Predictions of a model fitted to DFT for materials that may not exist (not simulated directly)

formula, space group, functional, result
TaV3Mo, P-1, ML-r²SCAN, unscreened plasma frequency 4.0 eV
Ti4Cr2Ge5, Ibam, ML-r²SCAN, unscreened plasma frequency 1.8 eV
tetragonal In2AuRh2, "P4/mbm, No. 127", ML-r²SCAN, unscreened plasma frequency 4.5 eV
hexagonal Fe2Zn2VZr12Mg, "P6/mmm, No. 191", "ML-r²SCAN, from the Fermi surface", mean plasma energy ħω_p 2.1 eV
MnNi5Ge, P4/mmm, ML-r²SCAN, unscreened plasma frequency 4.6 eV
tetragonal Fe2ZrHf, "P4/mmm, No. 123", ML-r²SCAN, unscreened plasma frequency 4.0 eV
tetragonal Rh4ScSn2Ge, "P4/mmm, No. 123", ML-r²SCAN, unscreened plasma frequency 4.3 eV
BaLaMnO4, P-3m1, ML-r²SCAN, unscreened plasma frequency 1.8 eV
orthorhombic MoNbZr4C2N2, "Pmma, No. 51", ML-r²SCAN, unscreened plasma frequency 3.9 eV
monoclinic GaIn3Au2Ca2, "Cm, No. 8", ML-r²SCAN, unscreened plasma frequency 4.4 eV
tetragonal La3RhIr2, "P4/m, No. 83", ML-r²SCAN, unscreened plasma frequency 3.0 eV
Y2RhSb3, Cm, ML-r²SCAN, unscreened plasma frequency 3.1 eV
MnNiAs6, C2/m, ML-r²SCAN, unscreened plasma frequency 2.5 eV
hexagonal Au5W3Pd8Ni9, "P63mc, No. 186", ML-r²SCAN, unscreened plasma frequency 2.5 eV
MnCu4Zn3, R-3m, ML-r²SCAN, unscreened plasma frequency 6.8 eV
monoclinic InPt4Rh, "C2/m, No. 12", ML-r²SCAN, unscreened plasma frequency 4.5 eV
Zr16SiAs2P8Se6, F222, ML-r²SCAN, unscreened plasma frequency 2.9 eV
tetragonal Zn2Ni9Bi, "P4/mmm, No. 123", ML-r²SCAN, unscreened plasma frequency 3.3 eV
monoclinic Cu4AcBa, "C2/m, No. 12", ML-r²SCAN, unscreened plasma frequency 3.6 eV
BaSr4LaAu2, R3m, ML-r²SCAN, unscreened plasma frequency 1.7 eV
tetragonal Zn2PtNi5, "I4/mmm, No. 139", ML-r²SCAN, unscreened plasma frequency 4.6 eV
Ba5SrAu6, Cmmm, ML-r²SCAN, unscreened plasma frequency 4.5 eV
tetragonal Ga3SiAsAu3, "P4/mmm, No. 123", ML-r²SCAN, unscreened plasma frequency 6.1 eV
rhombohedral AlCaC, "R-3m, No. 166", "ML-r²SCAN, from the Fermi surface", mean plasma energy ħω_p 2.5 eV
hexagonal Co3SrSi2, "P63/mmc, No. 194", ML-r²SCAN, unscreened plasma frequency 4.0 eV
tetragonal PdCoSb, "P4/nmm, No. 129", ML-r²SCAN, unscreened plasma frequency 2.9 eV
cubic Mg2Sr6N, "Fm-3m, No. 225", ML-r²SCAN, unscreened plasma frequency 2.7 eV
tetragonal AuMnFe2, "P4/mmm, No. 123", ML-r²SCAN, unscreened plasma frequency 5.2 eV
monoclinic Ti2RhTe4, "C2/m, No. 12", ML-r²SCAN, unscreened plasma frequency 2.2 eV
orthorhombic Sr3GeCu, "Cmcm, No. 63", ML-r²SCAN, unscreened plasma frequency 2.2 eV
orthorhombic Al13V3, "Amm2, No. 38", ML-r²SCAN, unscreened plasma frequency 2.1 eV
rhombohedral Y12Te6PdRh3Se2, "R3m, No. 160", ML-r²SCAN+rVV10, unscreened plasma frequency 1.9 eV